Machine-learning estimates, not calculations

I4/mmm ZrAl3(001) on Fm-3m PrH2(110) by surrogate r²SCAN+rVV10 -> work of separation 1.51 J/m^2
I-4m2 KGa3(112) on I-4 ZnIn2Te4(100) by surrogate r²SCAN+rVV10 -> work of separation 0.91 J/m^2
KZnF3(110)/TlBiS2(10-14) stack by surrogate r²SCAN+rVV10 -> work of separation 0.46 J/m^2
SrIn2O4(100)/K2PtCl6(111) stack by surrogate r²SCAN+rVV10 -> work of separation 0.76 J/m^2
bcc W(111)/NbPd3(101) stack by surrogate r²SCAN+rVV10 -> work of separation 5.58 J/m^2
YGa2(11-20)/LaOS(110) stack by surrogate r²SCAN+rVV10 (remark: this method failed a lab check: work of separation) -> work of separation 1.67 J/m^2
Cr2AlC(10-10)/Pr(0001) stack by surrogate r²SCAN+rVV10 -> work of separation 2.53 J/m^2
Fd-3m LaRu2(111) on P63/mmc Pt2B(0001) by surrogate r²SCAN+rVV10 -> work of separation 3.31 J/m^2
Pnma PtSi(011) on Pbam PbZrO3(011) by surrogate r²SCAN+rVV10 (remark: this method failed a lab check: work of separation) -> work of separation 1.45 J/m^2
R-3m RbHoSe2(0001) on R-3m GaGeTe(0001) by surrogate r²SCAN+rVV10 -> work of separation 0.23 J/m^2
PdCoO2(0001)/Au(111) stack by surrogate r²SCAN+rVV10 -> work of separation 3.63 J/m^2
ZnO(11-20)/Ar(110) stack by surrogate r²SCAN+rVV10 -> work of separation 0.16 J/m^2
Ni3N(10-11)/Ru(0001) stack by surrogate r²SCAN+rVV10 -> work of separation 4.31 J/m^2
Pnma PdGe(101) on P-3m1 SiTe2(10-10) by surrogate r²SCAN+rVV10 -> work of separation 1.18 J/m^2
Ni3Ge(111)/Ta2Ni(110) stack by surrogate r²SCAN+rVV10 -> work of separation 5.3 J/m^2
NbC(100)/Ru(10-10) stack by surrogate r²SCAN+rVV10 -> work of separation 3.54 J/m^2